Surrogate-model predictions

3C-SiC in F-43m, Sc on C's site next to a vacancy of Si by surrogate HSE06 → pairing energy (p-type limit, E_F = E_v, > 0 is attractive) 4.38 eV
diamond cubic Si in Fd-3m, Ti on Si's site next to interstitial Mn by estimated HSE06 → pairing energy (E_F = E_v + E_g/2, > 0 is attractive) 0.47 eV